These calculated values have been blurred a little, so none is exact.

For the Hf-vacancy pair (Hf(Si)–Va(N)) in beta-Si3N4, the approximate hybrid DFT (HSE06) transition level (3+/1+) above E_v is 0.0 eV.
For reference, the approximate DFT (r2SCAN) (0 0 1) in-plane migration barrier (upper bound) for diffusion of Ga-site Ge via Ga vacancies in β-Ga2O3 (C2/m, No. 12, q = -2) is 2.89 eV.
The short answer is that the approximate hybrid DFT (HSE06) binding energy for neutral pair from neutral constituents (positive means attraction) for the B-K pair (B(Si)–K(i)) in alpha-quartz SiO2 (P3221, No. 154) is about 7.01 eV.
What does approximate r2SCAN+rVV10 with HSE06 band edges give for the conduction band offset ΔE_c (positive if lower in the bottom layer) of PtS2 on InSe? about -0.05 eV.
Method: approximate hybrid DFT (HSE06); property: donor level (1+/0) below E_c; structure: a Sn dopant on a Zn site in zincite (ZnO) (remark: at or just beyond a band edge in HSE06); value: about -0.1 eV.
Our approximate PBE0 estimate of the binding energy for Ga(Al)[2-] + Ti(Al)[1-] -> (Ga(Al)-Ti(Al))[3-] (positive means attraction) for Ga on Al's site next to Ti on Al's site in α-Al2O3 (R-3c) (remark: some electrons of Ga_Al(-2) may be the host's own) is -0.68 eV.
Checked the approximate DFT (r2SCAN) minimum computed energy of the pair at 4.98 Å relative to the pair at its shortest separation (total charge 0) for the Al-F pair (Al(Hf)–F(O)) in monoclinic HfO2 and got about 0.56 eV.
The short answer is that the approximate hybrid DFT (HSE06) interfacial segregation energy relative to bulk GaN for the Al0.25Ga0.75N/GaN(0001) heterojunction with an interfacial Te_N defect (2.85×10¹⁴ atoms/cm²) is -0.04 eV.
[approximate hybrid DFT (HSE06)] The valence band offset ΔE_v (positive if lower in InP) for the junction between the In0.5Al0.5As layer and the underlying (001)-oriented InP is 0.3 eV.
For reference, the approximate r2SCAN with HSE06 band edges p-SBH for a HfRh3 contact to 4H-SiC(0001) (remark: this method failed its lab check) is 1.89 eV.
The approximate HSE06 with spin–orbit coupling functional places the segregation energy ΔE_seg vs. bulk for substitutional Sb on Si site 1 (2 Pt and 2 Si neighbors) in layer 1 of the a-Pt0.50Si0.50/Si interface (sample 2) at about -1.11 eV.
System: the interface of InGaP (In fraction 0.625) with aluminum arsenide on In0.625Ga0.375P(001); functional: approximate HSE06 with spin–orbit coupling; conduction band offset ΔE_c (positive if lower in the first layer): 0.36 eV.
The approximate hybrid DFT (HSE06) data give the impurity energy in bulk GaP relative to bulk silicon for the GaP/Si(001) heterojunction with H incorporated interstitially at the interface (1.69×10¹⁴ atoms/cm²) as 0.3 eV.
For the conduction band offset ΔE_c (positive if lower in the substrate) of a calcium pyrotantalate (110) (Fd-3m)/barium stannate (110) (Pm-3m) junction, approximate r2SCAN+rVV10 with HSE06 band edges yields about 2.74 eV.
As for a-Ti0.50(Si,Ge)0.50/Si0.5Ge0.5 contact sample #21 with Si-site Sb (plane 1, site #1, neighbors 1 × Ti, 3 × Ge, 1 × Si), the segregation energy ΔE_seg vs. bulk with approximate r2SCAN (VASP, relaxed, spin orbit: False) comes out at about -0.97 eV.
Note that the approximate DFT (r2SCAN) energy change on moving the impurity from bulk germanium to the interface for substitutional Bi on the Ge site at the GaAs/Ge(110) interface (1.46×10¹⁴ atoms/cm²) is about 0.08 eV.
